Surrogate-model predictions

compound	space group	system	theory	binding energy (positive if they attract) (v_O(+2) + Mn_i(+4) → v_O–Mn_i(+6)) [eV]
monoclinic HfO2	P21/c	vacancy of O next to interstitial Mn	ML-predicted HSE06 hybrid DFT	-1.3